Output of a DFT surrogate (not first-principles results)

In0.75Ga0.25As/AlAs on InP(110) was studied in ML-HSE06 + SOC (remark: this method failed a lab check), where its Ec(AlAs) - Ec(In0.75Ga0.25As) equals 0.80 eV.

Si0.15625Ge0.84375/GaAs on Ge(110) was studied in ML-HSE06 + SOC (remark: this method failed a lab check), where its Ec(GaAs) - Ec(Si0.15625Ge0.84375) equals 0.02 eV.

Within ML-HSE06 + SOC, In0.125Ga0.875As0.1875Sb0.8125/Al0.125Ga0.875Sb on GaSb(001) (remark: this method failed a lab check) is found to have an Ec(Al0.125Ga0.875Sb) - Ec(In0.125Ga0.875As0.1875Sb0.8125) of 0.35 eV.

the Ga0.5In0.5As/MgS heterojunction on MgSe0.9375Te0.0625(001) was studied in ML-HSE06 + SOC (remark: this method failed a lab check), where its Ec(MgS) - Ec(In0.5Ga0.5As) equals 1.15 eV.

the Hg0.1875Cd0.8125Se0.125Te0.875/InSb heterojunction on CdTe(110) was studied in ML-HSE06 + SOC (remark: this method failed a lab check), where its Ec(InSb) - Ec(Hg0.1875Cd0.8125Se0.125Te0.875) equals -0.11 eV.

Within ML-HSE06 + SOC, the AlAs/Ga0.5625Al0.4375As heterojunction on ZnSe(001) (remark: this method failed a lab check) is found to have an Ec(Al0.4375Ga0.5625As) - Ec(AlAs) of 0.29 eV.

Within ML-HSE06 + SOC, the Cd0.3125Zn0.6875Se/Cd0.6875Zn0.3125S heterojunction on GaAs(001) (remark: this method failed a lab check) is found to have an Ec(Zn0.3125Cd0.6875S) - Ec(Zn0.6875Cd0.3125Se) of -0.23 eV.

the Ga0.6875Al0.3125As/In0.25Al0.125Ga0.625As heterojunction on GaAs0.25Sb0.75(001) was studied in ML-HSE06 + SOC (remark: this method failed a lab check), where its Ec(In0.25Al0.125Ga0.625As) - Ec(Al0.3125Ga0.6875As) equals -0.25 eV.

In0.8125Ga0.1875As/Hg0.3125Mg0.6875S0.5Se0.5 on GaSb(001) was studied in ML-HSE06 + SOC (remark: this method failed a lab check), where its Ec(Hg0.3125Mg0.6875S0.5Se0.5) - Ec(In0.8125Ga0.1875As) equals 0.59 eV.

the InP/Al0.6875Ga0.3125As0.25Sb0.75 heterojunction on InP(001) was studied in ML-HSE06 + SOC (remark: this method failed a lab check), where its Ec(Al0.6875Ga0.3125As0.25Sb0.75) - Ec(InP) equals 0.67 eV.

Within ML-HSE06 + SOC, the Ge0.25Si0.75/Ge0.34375Si0.65625 heterojunction on Ge(110) (remark: this method failed a lab check) is found to have an Ec(Si0.65625Ge0.34375) - Ec(Si0.75Ge0.25) of 0.06 eV.

Within ML-HSE06 + SOC, the Ga0.9375Al0.0625P/GaAs heterojunction on ZnSe(001) (remark: this method failed a lab check) is found to have an Ec(GaAs) - Ec(Al0.0625Ga0.9375P) of -0.03 eV.

Within ML-HSE06 + SOC, the In0.75Al0.0625Ga0.1875As/Ga0.8125In0.1875Sb heterojunction on In0.875Ga0.125As(001) (remark: this method failed a lab check) is found to have an Ec(In0.1875Ga0.8125Sb) - Ec(In0.75Al0.0625Ga0.1875As) of 0.76 eV.

Within ML-HSE06 + SOC, the CdSe/GaP heterojunction on In0.5Al0.5As(001) (remark: this method failed a lab check) is found to have an Ec(GaP) - Ec(CdSe) of 0.43 eV.

the In0.4375Ga0.5625As0.3125P0.6875/In0.125Al0.0625Ga0.8125As heterojunction on GaAs(001) was studied in ML-HSE06 + SOC (remark: this method failed a lab check), where its Ec(In0.125Al0.0625Ga0.8125As) - Ec(In0.4375Ga0.5625As0.3125P0.6875) equals -0.12 eV.

Within ML-HSE06 + SOC, InP/Zn0.1875Cd0.8125S on InAs0.9375Sb0.0625(110) (remark: this method failed a lab check) is found to have an Ec(Zn0.1875Cd0.8125S) - Ec(InP) of 0.02 eV.

Within ML-HSE06 + SOC, the MgS/In0.125Ga0.875As0.875P0.125 heterojunction on GaAs(001) (remark: this method failed a lab check) is found to have an Ec(In0.125Ga0.875As0.875P0.125) - Ec(MgS) of -0.63 eV.

Within ML-HSE06 + SOC, InP/InAs0.4375P0.5625 on InAs(001) (remark: this method failed a lab check) is found to have an Ec(InAs0.4375P0.5625) - Ec(InP) of -0.20 eV.

the GaSb0.75As0.25/AlSb0.875As0.125 heterojunction on InAs(001) was studied in ML-HSE06 + SOC (remark: this method failed a lab check), where its Ec(AlAs0.125Sb0.875) - Ec(GaAs0.25Sb0.75) equals 0.66 eV.

Within ML-HSE06 + SOC, the Ga0.75In0.25Sb/Al0.625Ga0.375As0.5Sb0.5 heterojunction on InP(001) (remark: this method failed a lab check) is found to have an Ec(Al0.625Ga0.375As0.5Sb0.5) - Ec(In0.25Ga0.75Sb) of 0.29 eV.

Within ML-HSE06 + SOC, the AlAs0.5P0.375Sb0.125/Ge0.53125Si0.46875 heterojunction on Ge(001) (remark: this method failed a lab check) is found to have an Ec(Si0.46875Ge0.53125) - Ec(AlAs0.5P0.375Sb0.125) of -0.09 eV.

Within ML-HSE06 + SOC, the In0.25Ga0.75As0.6875Sb0.3125/InP0.875As0.125 heterojunction on In0.9625Ga0.0375P(110) (remark: this method failed a lab check) is found to have an Ec(InAs0.125P0.875) - Ec(In0.25Ga0.75As0.6875Sb0.3125) of 0.03 eV.

Within ML-HSE06 + SOC, the Ga0.5In0.5P/Ga0.8125Al0.1875As heterojunction on Ge(110) (remark: this method failed a lab check) is found to have an Ec(Al0.1875Ga0.8125As) - Ec(In0.5Ga0.5P) of -0.04 eV.

Within ML-HSE06 + SOC, the Ga0.875Al0.125As/In0.375Al0.1875Ga0.4375As heterojunction on GaAs(001) (remark: this method failed a lab check) is found to have an Ec(In0.375Al0.1875Ga0.4375As) - Ec(Al0.125Ga0.875As) of -0.20 eV.